Predictions of a model fitted to DFT

Compound & Method & Remark & Result \\
\hline
melt-quenched amorphous As$_{42}$Sb$_{15}$Se$_{36}$Te$_{7}$ & an ML model of a learned potential & - & density 4.77 g/cm³ \\
P63mc CdS(11-20) on Immm LiC(112) & ML-r2SCAN+rVV10 & this method failed a lab check & work of separation 0.58 J/m² \\